formula	symmetry	method	remark	result
Ge1 Pb1 Se3	P2_1/c, no. 14	ML-r²SCAN	-	incompressibility 20.1 GPa
CaLiGe	P63mc	ML-r²SCAN	-	electron-phonon resistivity at 300 K 58 uOhm cm
Mg1 Pd3 Sb2	C2/m, no. 12	ML-r²SCAN	-	estimated band gap 0.00 eV
P42/m PdS(110) on I4/mmm Th2N2Te(103)	-	ML-r2SCAN+rVV10 with HSE06 band edges	-	valence band step from Th2N2Te to PdS -0.71 eV
non-crystalline (TeO2)0.611(SnO2)0.337(Al2O3)0.053	-	ML-r2SCAN+rVV10	a learned potential made the glass	energy of formation ΔEf -1.50 eV atom⁻¹
H3Pt3C12N19	Pm, no. 6	ML-r²SCAN	-	static relative permittivity 4.86
non-crystalline (PbO)0.639(In2O3)0.183(TeO2)0.178	-	ML-r2SCAN+rVV10	a learned potential made the glass	energy of formation ΔEf -1.41 eV atom⁻¹
non-crystalline Al0.67Te0.19Sr0.14O1.072N0.302	-	ML-r2SCAN with HSE06's shift	a learned potential made the glass; this method failed a lab check	estimated optical band gap (Tauc) 3.84 eV
Mo-terminated A15-type Mo3Si(001) covered by Pt(001)	-	ML-r2SCAN+rVV10	this method failed a lab check	work of separation W_sep 4.98 J m-2
Al0.9375In0.0625Sb/Ga0.8125Al0.1875Sb heterostructure grown on InP0.5Sb0.5(001)	-	ML-HSE06 + spin-orbit coupling	this method failed a lab check	conduction band step from In0.0625Al0.9375Sb to Al0.1875Ga0.8125Sb -0.47 eV
non-crystalline Ga7Ge8Si4Se81	-	ML-HSE	a learned potential made the glass	estimated bandgap without tail states 2.17 eV
amorphous Al2Ge2O7–Si interface	-	ML-r2SCAN with hybrid band edges	a learned potential made the glass; this method failed a lab check	electron injection barrier 0.75 eV